Rough figures, taken from calculations and perturbed at random

formula; system; method; remark; result
cubic In2O3; (Mo_{In} + V_{In}) complex; approximate hybrid DFT (HSE06); -; binding energy of the complex (isolated defects minus complex) for neutral pair from neutral constituents 4.33 eV
wurtzite GaN; (Mn_{Ga} + Sn_{Ga}) complex; approximate hybrid DFT (HSE06); -; binding energy of the complex (isolated defects minus complex) for Mn_{Ga}⁻¹ + Sn_{Ga}⁺¹ -> (Mn_{Ga}–Sn_{Ga})⁰ 0.29 eV
monoclinic HfO2; (W_{Hf} + V_{O}) complex; approximate hybrid DFT (HSE06); -; binding energy of the complex (isolated defects minus complex) for W_{Hf}⁰ + V_{O}⁰ -> (W_{Hf}–V_{O})⁰ 0.85 eV
4H-SiC; (Si_{C} + V_{C}) complex; approximate hybrid DFT (HSE06); Si_C–v_C can rearrange into a lower defect; binding energy of the complex (isolated defects minus complex) for Si_{C}⁰ + V_{C}⁰ -> (Si_{C}–V_{C})⁰ 1.82 eV